AgNpBr6 [P-31m]; ML-r2SCAN+rVV10; CBM effective mass: 4.9 m0
Ba4GeSiS8 [Pmc21]; ML-r2SCAN+rVV10; CBM effective mass: 0.91 m0
orthorhombic Cs1 In2 K1 Sb8 [Pmn2_1, no. 31]; ML-r2SCAN+rVV10; CBM effective mass: 0.225 m0
Ba2CaO3 [Immm]; ML-DFT (r2SCAN); CBM effective mass: 0.56 m0
Sr2IrTaO6 [P21/m]; ML-DFT (r2SCAN); CBM effective mass: 0.81 m0
monoclinic Co1 Mg4 O6 Si1 [C2, no. 5]; ML-r2SCAN+U; CBM effective mass: 9.6 m0
tetragonal In1 Lu1 S10 Sr4 Y2 [P4/mnc, no. 128]; ML-DFT (r2SCAN); CBM effective mass: 0.46 m0
trigonal Cs1 Rb1 Sb2 Zn2 [P-3m1, no. 164]; ML-r2SCAN+rVV10; CBM effective mass: 0.229 m0
orthorhombic As2 Ba5 Sb2 [Cmce, no. 64]; ML-r2SCAN+rVV10; CBM effective mass: 1.31 m0
monoclinic barium gallate (BaGa2O4) [P2_1/c, no. 14]; ML-DFT (r2SCAN); CBM effective mass: 0.38 m0
orthorhombic ordered In0.6Al0.4N [Pna2_1, no. 33]; ML-DFT (r2SCAN); CBM effective mass: 0.187 m0
Ge3Sb4Se9S3 [R3c]; ML-DFT (r2SCAN); CBM effective mass: 0.70 m0
tetragonal H5 Na3 Pd1 [P4/mbm, no. 127]; ML-DFT (r2SCAN); CBM effective mass: 0.69 m0
Rb4Nb4Te3Se9 [P-1]; ML-r2SCAN+rVV10; CBM effective mass: 2.58 m0
K4NiAs2 [R-3m]; ML-r2SCAN+rVV10; CBM effective mass: 2.61 m0
Na2CuAg4·2H2O [P42/mnm]; ML-DFT (r2SCAN); CBM effective mass: 0.69 m0